Surrogate-model predictions

Formula; Space group; System; Theory; Result
C; Fd-3m; Si at a C site next to interstitial Co; ML-HSE06; binding energy (positive if they attract) (Fermi level at the conduction band's bottom) 0.75 eV
CuAu-type InGaAs2; -; N_As substitutional defect with an extra H atom between lattice sites as its nearest neighbour, an ordered alloy; ML-predicted HSE06; pair binding energy at total charge +1 1.2 eV